ML estimates for materials that may not exist:

a-ZrO₂ with an Al₃Zn overlayer
functional: ML-r2SCAN
remark: a learned potential made the glass
unrelaxed work of adhesion: 2.04 J/m^2

Al3Co on amorphous HfO2 with 4.5 O/nm² between them
functional: ML-r2SCAN
remark: a learned potential made the glass
unrelaxed work of adhesion: 3.09 J/m^2

a-HfO₂ with an Os₃Sr overlayer
functional: ML-r2SCAN
remark: a learned potential made the glass
unrelaxed work of adhesion: 2.26 J/m^2

a-HfO₂ with a Ti₃In overlayer
functional: ML-r2SCAN
remark: a learned potential made the glass
unrelaxed work of adhesion: 2.86 J/m^2

a-ZrO₂ with a crystalline Nb₃PdN₄ overlayer
functional: ML-r2SCAN
remark: a learned potential made the glass
unrelaxed work of adhesion: 2.12 J/m^2

a-HfO₂ with a Ta₃Sc overlayer, with 2 interfacial O atoms per nm²
functional: ML-r2SCAN
remark: a learned potential made the glass
unrelaxed work of adhesion: 3.82 J/m^2

a-Al₂O₃ with a Zr₃Fe overlayer
functional: ML-r2SCAN
remark: a learned potential made the glass
unrelaxed work of adhesion: 3.37 J/m^2

a-HfSiO₄ with a Ga₃Cu overlayer
functional: ML-r2SCAN
remark: a learned potential made the glass
unrelaxed work of adhesion: 0.37 J/m^2

a-HfO₂ with a crystalline TaZrN₂ overlayer
functional: ML-r2SCAN
remark: a learned potential made the glass
unrelaxed work of adhesion: 1.23 J/m^2

a-Al₂O₃ with a crystalline TaC overlayer
functional: ML-r2SCAN
remark: a learned potential made the glass
unrelaxed work of adhesion: 1.45 J/m^2

a-SiO₂ with a Mo₃Pb overlayer
functional: ML-r2SCAN
remark: a learned potential made the glass
unrelaxed work of adhesion: 0.17 J/m^2

crystalline BaWC2 on amorphous ZrO2 with 2 O/nm² between them
functional: ML-r2SCAN
remark: a learned potential made the glass
unrelaxed work of adhesion: 2.89 J/m^2

a-ZrO₂ with a NiPt overlayer
functional: ML-r2SCAN
remark: a learned potential made the glass
unrelaxed work of adhesion: 1.82 J/m^2

Ca3Au on amorphous HfSiO4 with 7 O/nm² between them
functional: ML-r2SCAN
remark: a learned potential made the glass
unrelaxed work of adhesion: 2.36 J/m^2

WRu on amorphous HfO2
functional: ML-r2SCAN
remark: a learned potential made the glass
unrelaxed work of adhesion: 2.42 J/m^2

a-Al₂O₃ with a crystalline TaHf overlayer, with 4.5 interfacial O atoms per nm²
functional: ML-r2SCAN
remark: a learned potential made the glass
unrelaxed work of adhesion: 2.66 J/m^2